Within ML-r2SCAN, Pd3As in I4/mmm is found to have a width of hyperbolic range of 0.00 eV.

WZr in Pm-3m was studied in ML-r2SCAN, where its cohesive energy with spin-orbit coupling equals 6.4 eV/atom.

Within ML-HSE06, CuGeO2 in Pmna is found to have a reflectance below the gap of 0.14.

Rb2NaMnH6 in P-3m1 was studied in ML-r2SCAN shifted to the HSE06 gap, where its efficiency of an ideal solar cell 0.5 μm thick by direct absorption equals 2 %.

KTbSe2 in P3m1 was studied in ML-r2SCAN+rVV10, where its Debye temperature of the mean phonon frequency equals 237 K.

TlAgGa2Br8 in R-3 was studied in ML-r2SCAN + SOC, where its conduction spin splitting equals 0 meV.

La2Rh4Ge3As in P-4m2 was studied in ML-r2SCAN, where its interband ε2 (1.5 eV) equals 20.

a fluorite ThO2(111)/monoclinic Bi2In4S9(100) stack was studied in ML-r2SCAN+rVV10 with HSE06 band edges, where its conduction offset (film less substrate) equals 2.9 eV.

Within ML-r2SCAN+rVV10, Eu2H2BrCl3 in P3m1 is found to have a distance to the next conduction band of its spin of 0.1 eV.

Sr2Ho2O5 in C2/m was studied in ML-r2SCAN shifted to the HSE06 gap, where its direct absorption at 589 nm equals 0 per μm.

Within ML-r2SCAN with HSE06 band edges, a Li-for-H substitution (Li_H) in C3H3IO2 in Cmce (remark: further charges may be stable) is found to have a transition level below conduction band (0/-1) of 1.1 eV.

Within ML-r2SCAN+rVV10, La3Y3ScTe8 in R-3m is found to have an interband ε2 (0.5 eV) of 13.

K2Ca3Br8 in C2/m was studied in ML-r2SCAN shifted to the HSE06 gap + SOC, where its efficiency of an ideal solar cell 0.5 μm thick by direct absorption equals 0 %.

YBaVPbB3N in P-6m2 was studied in ML-PBEsol, where its density equals 7.0 g/cm³.

Within ML-r2SCAN, CoBTiO5 in P31 is found to have an electron polaron binding of 237 meV.

Within ML-r2SCAN+rVV10 and r2SCAN, Ag2TeSe2S in Cc is found to have a largest longitudinal e of 1.6 C/m².

Within ML-r2SCAN, Ba2PMo2N4 in P21 is found to have a lead of parallel spins over the best other order of -4 meV per magnetic atom.

MgPd2Cu in I41md was studied in ML-r2SCAN, where its cohesive energy equals 3.9 eV/atom.

Within ML-r2SCAN, Co3Si in I4/mcm is found to have a width of hyperbolic range of 0.00 eV.

Within ML-r2SCAN with HSE06 band edges, an AuZn/Ge(111) Schottky contact (remark: this method failed a lab check) is found to have a hole barrier of -0.1 eV.

Zn5LaAu6 in R-3m was studied in ML-r2SCAN, where its absorption of a small sphere in water (700 to 1350 nm) equals 2.9 μm²/μm³.

Zn2FeTi3N6 in C2/m was studied in ML-r2SCAN, where its states at Fermi level equals 0.16 per eV per atom.

B2 EuCd was studied in ML-r2SCAN, where its states at Fermi level equals 0.8 per eV per atom.

Within ML-r2SCAN+rVV10, Si2ZrO6 in I41/amd is found to have a cohesive energy of 6.9 eV/atom.

SrRh4Au2 in I4/mmm was studied in ML-r2SCAN, where its lowest plasmon equals 10 eV.

Within ML-r2SCAN+rVV10, MnSbTeSe in R3m is found to have a cohesive energy of 3.2 eV/atom.

CsTa2O5F in P41212 was studied in ML-r2SCAN shifted to the HSE06 gap, where its onset of direct absorption at 10 per μm equals 5.4 eV.

TaCoRhPt in Pmmm was studied in ML-r2SCAN, where its cohesive energy with spin-orbit coupling equals 6.2 eV/atom.

Er(OH)2Br in P21/m (at 300 kelvin) was studied in ML-r2SCAN+rVV10, where its four phonon percent of heat carrying phonons scattering equals 12.

Within ML-r2SCAN + SOC, AgCaInO3 in Cmcm is found to have a conduction spin splitting coefficient α of 0.000 eV Å.

Within ML-r2SCAN, Th2Fe3B6 in Cmmm is found to have a reflectance (550 nm) of 51 %.

olivine-type Mg2GeS4 was studied in ML-r2SCAN, where its distance to the next valence band equals 0.00 eV.